Surrogate-model predictions

Crystal, Symmetry, System, Functional, Remark, Result
alpha-Al2O3, -, C substitutional on Al neighboring a Be substitutional on Al, surrogate HSE06, shallow levels aren't counted, (2-/-) charge transition level above the VBM 5.3 eV
ferroelectric orthorhombic HfO2, -, interstitial Co neighboring a Na substitutional on Hf, ML-estimated HSE06, shallow levels aren't counted, (2+/3+) charge transition level above the VBM 0.41 eV
Si2N2O, Cmc21, Ge on Si's site next to a vacancy of Si, ML-estimated HSE06, shallow levels aren't counted, (4-/3-) charge transition level above the VBM 4.4 eV
beta-Si3N4, P63/m, Sr substitutional on Si neighboring a Mg substitutional on Si, surrogate HSE06, shallow levels aren't counted, (3-/2-) charge transition level above the VBM 2.79 eV
A-La2O3, -, Ni substitutional on La neighboring a Mo substitutional on La, ML-HSE06, shallow levels aren't counted, (0/+) charge transition level above the VBM 2.59 eV
wurtzite GaN, P63mc, interstitial Li neighboring a N monovacancy, ML-HSE06, shallow levels aren't counted, (0/+) charge transition level above the VBM 2.41 eV
C, Fd-3m, Sc on a lattice site neighboring O on a lattice site, surrogate HSE06, shallow levels aren't counted, (0/+) charge transition level above the VBM 1.48 eV
molybdenite (MoS2), P63/mmc, Y substitutional on Mo neighboring a C substitutional on S, estimated HSE06, shallow levels aren't counted, (-/0) charge transition level above the VBM 0.23 eV
rhombohedral perovskite LaAlO3, -, interstitial Cl neighboring a La monovacancy, ML-predicted HSE06, shallow levels aren't counted, (0/2+) charge transition level above the VBM 0.37 eV
w-AlN, -, interstitial Co neighboring an As substitutional on Al, ML-estimated HSE06, shallow levels aren't counted, (3+/4+) charge transition level above the VBM 0.8 eV
HfSiO4, I41/amd, P substitutional on Hf neighboring a Be substitutional on Hf, ML-HSE06, shallow levels aren't counted, (3-/-) charge transition level above the VBM 5.05 eV
diamond cubic Si, Fd-3m, Ag on Si's site next to N on Si's site, ML-estimated HSE06, shallow levels aren't counted, (-/0) charge transition level above the VBM 0.68 eV